Predictions of a model fitted to DFT for real and hypothetical materials (not first-principles results):

* orthorhombic CaSi2Ge2 in Fddd: ML-DFT-r2SCAN interband ε2 (2 eV) 13.3
* CrIr2Pt in P4/mmm: ML-DFT-r2SCAN interband ε2 (2 eV) 34.5
* tetragonal Mg2AgGa7 in P-4m2: ML-DFT-r2SCAN interband ε2 (2 eV) 37.0
* tetragonal TaTi3Ir7Ru3 in P-4: ML-DFT-r2SCAN interband ε2 (2 eV) 33.7
* orthorhombic Y2Cu3Au in Imm2: ML-DFT-r2SCAN interband ε2 (2 eV) 8.4
* tetragonal Ti2IrNi in P4/mmm: ML-DFT-r2SCAN interband ε2 (2 eV) 17.4
* rhombohedral Zr8Co10IrPt in R3m: ML-DFT-r2SCAN interband ε2 (2 eV) 26.7
* rhombohedral PtZnB in R-3m: ML-DFT-r2SCAN interband ε2 (2 eV) 19.8
* tetragonal SrHgSb2 in I4/mmm: ML-r2SCAN+rVV10 interband ε2 (2 eV) 8.8
* tetragonal HfRh5Al4 in P4/nmm: ML-DFT-r2SCAN interband ε2 (2 eV) 16.7
* orthorhombic LaIrCo2 in Pnma: ML-DFT-r2SCAN interband ε2 (2 eV) 26.8
* hexagonal Fe3NbMg in P6_3/mcm: ML-DFT-r2SCAN interband ε2 (2 eV) 23.7
* tetragonal Pd4Pt4Zn in I4/mmm: ML-DFT-r2SCAN interband ε2 (2 eV) 19.4
* hexagonal SrPt3Si2 in P6/mmm: ML-DFT-r2SCAN interband ε2 (2 eV) 8.8
* tetragonal La2ScAl6Pd5Pt3 in P-4m2: ML-DFT-r2SCAN interband ε2 (2 eV) 12.4
* hexagonal CaFe2Cu6 in P6/mmm: ML-DFT-r2SCAN interband ε2 (2 eV) 17.3
* orthorhombic Ca6In3Ga6Ag10 in Pmm2: ML-DFT-r2SCAN interband ε2 (2 eV) 16.9
* hexagonal YTi2Ga6Ir6 in P6_3/mmc: ML-DFT-r2SCAN interband ε2 (2 eV) 21.3
* ScBi2 in P6/mmm: ML-DFT-r2SCAN interband ε2 (2 eV) 23.1
* tetragonal CaLi8Zn4 in I4/mmm: ML-DFT-r2SCAN interband ε2 (2 eV) 3.33
* RaMn2Be13Sn4 in Cmmm: ML-DFT-r2SCAN interband ε2 (2 eV) 23.0
* orthorhombic AlAg4 in Imma: ML-DFT-r2SCAN interband ε2 (2 eV) 10.5
* Pd4AuAl in Cmmm: ML-DFT-r2SCAN interband ε2 (2 eV) 16.5
* tetragonal YScBaTi in P4mm: ML-DFT-r2SCAN interband ε2 (2 eV) 16.3
* BaSr2Zn9Ru3 in Pm-3m: ML-DFT-r2SCAN interband ε2 (2 eV) 8.1
* tetragonal CeIr2B2C in I4/mmm: ML-DFT-r2SCAN interband ε2 (2 eV) 22.4
* Ni8Zn2Si in Immm: ML-DFT-r2SCAN interband ε2 (2 eV) 17.8
* monoclinic NiPdSi in P2_1/m: ML-DFT-r2SCAN interband ε2 (2 eV) 19.2
* tetragonal LaNiRuB2 in I4: ML-DFT-r2SCAN interband ε2 (2 eV) 18.7
* hexagonal PtBiO2 in P6_3/mmc: ML-DFT-r2SCAN interband ε2 (2 eV) 4.86
* tetragonal Ca2Zn3Cu3Ni4 in P4/mmm: ML-DFT-r2SCAN interband ε2 (2 eV) 15.1
* trigonal Mg6FeCr2 in P-3m1: ML-DFT-r2SCAN interband ε2 (2 eV) 22.0